Estimates for ideal, clean interfaces

| formula | method | remark | work of separation W_sep [J m⁻²] |
|---|---|---|---|
| CoB (210) [Pnma]/NaCl (100) [Fm-3m] | ML-predicted r²SCAN+rVV10 | this method failed a lab check: work of separation | 0.6 |